compound  symmetry  method  reflectance at 450 nm [%]
SnRhMg14  P-6m2, No. 187  ML-DFT (r2SCAN)  79.2